{"formula": "triclinic La3Mg5Sc4Zn3Au", "sg": "P1, no. 1", "xc": "ML-DFT-r2SCAN", "dip reflectance [%]": 52.3}
{"formula": "tetragonal BaSnSb", "sg": "P4/nmm, no. 129", "xc": "ML-r2SCAN+rVV10", "dip reflectance [%]": 32.2}
{"formula": "orthorhombic CoNi6AuSN2", "sg": "Imm2, no. 44", "xc": "ML-DFT-r2SCAN", "dip reflectance [%]": 42.2}
{"formula": "orthorhombic NbCr3Mn4", "sg": "Pmmm, no. 47", "xc": "ML-DFT-r2SCAN", "dip reflectance [%]": 43.7}
{"formula": "tetragonal Ta4Ru5Al", "sg": "P4/mmm, no. 123", "xc": "ML-DFT-r2SCAN", "dip reflectance [%]": 47.8}
{"formula": "tetragonal In4IrGe", "sg": "P4/mmm, no. 123", "xc": "ML-DFT-r2SCAN", "dip reflectance [%]": 51.3}
{"formula": "hexagonal Mg2IrAl", "sg": "P6_3/mmc, no. 194", "xc": "ML-DFT-r2SCAN", "dip reflectance [%]": 41.8}
{"formula": "tetragonal SrY3Sc4Si8Rh16", "sg": "I-4m2, no. 119", "xc": "ML-DFT-r2SCAN", "dip reflectance [%]": 43.6}
{"formula": "cubic MnRuPdGa", "sg": "F-43m, no. 216", "xc": "ML-DFT-r2SCAN", "dip reflectance [%]": 46.8}
{"formula": "orthorhombic TbCoCd2", "sg": "Cmcm, no. 63", "xc": "ML-DFT-r2SCAN", "dip reflectance [%]": 53.3}
{"formula": "tetragonal HfNiAl", "sg": "I4mm, no. 107", "xc": "ML-DFT-r2SCAN", "dip reflectance [%]": 45.7}
{"formula": "tetragonal Sc2ZnSn", "sg": "P4/mmm, no. 123", "xc": "ML-DFT-r2SCAN", "dip reflectance [%]": 43.7}
{"formula": "hexagonal PdAuGe", "sg": "P-6m2, no. 187", "xc": "ML-DFT-r2SCAN", "dip reflectance [%]": 52.3}
{"formula": "orthorhombic Hf5Ru6In", "sg": "Immm, no. 71", "xc": "ML-DFT-r2SCAN", "dip reflectance [%]": 45.5}
{"formula": "tetragonal Zr4Zn3Sb8", "sg": "I-42m, no. 121", "xc": "ML-r2SCAN+rVV10", "dip reflectance [%]": 48.2}
{"formula": "tetragonal TbCo2B2", "sg": "I4/mmm, no. 139", "xc": "ML-DFT-r2SCAN", "dip reflectance [%]": 35.7}
{"formula": "YNiPbAl3", "sg": "Cmcm", "xc": "ML-DFT-r2SCAN", "dip reflectance [%]": 52.5}
{"formula": "monoclinic Mg2LaS3", "sg": "C2/m, no. 12", "xc": "ML-r2SCAN+rVV10", "dip reflectance [%]": 9.1}
{"formula": "monoclinic Al3Fe2Si3Ru4", "sg": "Pm, no. 6", "xc": "ML-DFT-r2SCAN", "dip reflectance [%]": 42.4}
{"formula": "monoclinic PdZn2Al", "sg": "Pm, no. 6", "xc": "ML-DFT-r2SCAN", "dip reflectance [%]": 55.6}
{"formula": "MgZnPt", "sg": "Pnma", "xc": "ML-DFT-r2SCAN", "dip reflectance [%]": 50.9}
{"formula": "Zr12InCu3Pd9Pt2", "sg": "P3m1", "xc": "ML-DFT-r2SCAN", "dip reflectance [%]": 42.5}
{"formula": "trigonal Ti6Mn3Ga6Co2NiRh6", "sg": "P3m1, no. 156", "xc": "ML-DFT-r2SCAN", "dip reflectance [%]": 48.5}
{"formula": "monoclinic ZnSc2Si3H6", "sg": "C2/m, no. 12", "xc": "ML-DFT-r2SCAN", "dip reflectance [%]": 42.3}